Approximate values from a learned model:

| Formula | Method | Remark | Estimated Tauc gap [eV] |
|---|---|---|---|
| a-Si0.68Al0.32O0.959N0.588 | ML-r2SCAN with HSE06's shift | a learned potential made the glass; this method failed a lab check | 5.40 |
| a-(Bi2O3)0.42(Al2O3)0.39(Ta2O5)0.19 | ML-r2SCAN with HSE06's shift | a learned potential made the glass; this method failed a lab check | 3.88 |
| a-(TiO2)0.623(Nb2O5)0.299(CaO)0.078 | ML-r2SCAN with HSE06's shift | a learned potential made the glass; this method failed a lab check | 4.11 |
| a-Ge44Sb20Te18Se18 | ML-r2SCAN with HSE06's shift | a learned potential made the glass; this method failed a lab check | 0.40 |
| a-(SiO2)0.844(B2O3)0.121(Li2O)0.035 | ML-r2SCAN with HSE06's shift | a learned potential made the glass; this method failed a lab check | 7.95 |
| a-(B2O3)0.513(Ta2O5)0.197(SiO2)0.291 | ML-r2SCAN with HSE06's shift | a learned potential made the glass; this method failed a lab check | 5.31 |
| amorphous Ti63Al19Ge18 oxide | ML-r2SCAN with HSE06's shift | a learned potential made the glass; this method failed a lab check | 4.17 |
| a-(ZrO2)0.702(Nb2O5)0.19(BaO)0.107 | ML-r2SCAN with HSE06's shift | a learned potential made the glass; this method failed a lab check | 4.50 |
| a-As12Sb40Se48 | ML-r2SCAN with HSE06's shift | a learned potential made the glass; this method failed a lab check | 1.01 |
| a-B0.52Si0.32Al0.16O0.992N0.446 | ML-r2SCAN with HSE06's shift | a learned potential made the glass; this method failed a lab check | 5.42 |
| a-(TiO2)0.43(HfO2)0.41(ZrO2)0.16 | ML-r2SCAN with HSE06's shift | a learned potential made the glass; this method failed a lab check | 4.24 |
| amorphous Zr88Ge8Te4 oxide | ML-r2SCAN with HSE06's shift | a learned potential made the glass; this method failed a lab check | 4.83 |
| a-Ge15Si40Se45 | ML-r2SCAN with HSE06's shift | a learned potential made the glass; this method failed a lab check | 1.48 |
| amorphous Si65B25Ni10 oxide | ML-r2SCAN with HSE06's shift | a learned potential made the glass; this method failed a lab check | 6.12 |
| a-In15Ge21Te42Se22 | ML-r2SCAN with HSE06's shift | a learned potential made the glass; this method failed a lab check | 0.75 |
| a-Ga14Ag9As30Se47 | ML-r2SCAN with HSE06's shift | a learned potential made the glass; this method failed a lab check | 1.14 |
| a-Zr0.81Si0.19O1.455N0.364 | ML-r2SCAN with HSE06's shift | a learned potential made the glass; this method failed a lab check | 3.84 |
| a-(Al2O3)0.524(SiO2)0.222(BaO)0.19(Sc2O3)0.063 | ML-r2SCAN with HSE06's shift | a learned potential made the glass; this method failed a lab check | 6.05 |
| amorphous Ga20Al27Se53 | ML-r2SCAN with HSE06's shift | a learned potential made the glass; this method failed a lab check | 2.19 |
| a-(HfO2)0.6(Sc2O3)0.15(Y2O3)0.1(ZrO2)0.15 | ML-r2SCAN with HSE06's shift | a learned potential made the glass; this method failed a lab check | 5.38 |
| a-Si0.85Na0.15O0.963N0.542 | ML-r2SCAN with HSE06's shift | a learned potential made the glass; this method failed a lab check | 5.30 |
| amorphous Pb80Hf20 oxide | ML-r2SCAN with HSE06's shift | a learned potential made the glass; this method failed a lab check | 2.76 |
| amorphous Hf82La18 oxynitride with 50% N | ML-r2SCAN with HSE06's shift | a learned potential made the glass; this method failed a lab check | 3.20 |
| amorphous Sr61Al22Si17 oxide | ML-r2SCAN with HSE06's shift | a learned potential made the glass; this method failed a lab check | 4.95 |